Q: What does ML-r2SCAN give for cubic IrV3 (Pm-3n)?
A: The bulk resistivity at room temperature is 19.0 μΩ cm.

Q: What does ML-r2SCAN give for tetragonal Al6CsKN4O4 (P-42_1m)?
A: The εs is 8.8.

Task: estimate the ML-r2SCAN+rVV10 with HSE06 band edges result for BAs(110) [F-43m] on Bi4Te3(10-14) [R-3m].
Answer: hole barrier from BAs into Bi4Te3 -0.42 eV

Task: estimate the ML-r2SCAN+rVV10 result for Na(110) on OsO2(101) (rutile structure) (remark: this method failed a lab check).
Answer: ideal work of separation 1.89 J m-2

Task: estimate the ML-r2SCAN result for tetragonal Gd2Ge2O4ReS6 (P4mm).
Answer: bulk modulus B0 72 GPa

Task: estimate the ML-r2SCAN result for orthorhombic As4S3 (tetraarsenic trisulfide) (Pnma).
Answer: rigidity modulus 4.36 GPa

Q: What does ML-RPBE give for the (001) surface of tetragonal Au2Pd (I4/mmm)?
A: The DFT (RPBE) adsorption energy for N* is 2.50 eV.

Task: estimate the ML-HSE06 result for a Mg substitutional on Ac in trigonal Ac2O2S (P-3m1) (remark: further charges may be stable).
Answer: (0/1-) thermodynamic transition level above the valence band edge 0.61 eV